Predictions of a model fitted to DFT for real and hypothetical materials (not calculations):

[ML-r²SCAN] rhombohedral Nd3HoHf4O14 (R-3m, #166) (remark: 4f levels left out): predicted bandgap = 4.24 eV